{"formula": "Ba3Fe2O6", "sg": "I4/mmm", "case": "(001)-oriented surface", "xc": "an ML model of the study of adsorption in HSE06 (starting from r2SCAN's structures)", "OH adsorption energy (HSE06) [eV]": 1.43}
{"formula": "I4/mcm titanium diantimonide (101)/P63/mmc tungsten disulfide (0001) stack, fit 2", "xc": "ML-r2SCAN+rVV10", "remark": "this method failed a lab check", "work of separation per unit area [J m⁻²]": 0.35}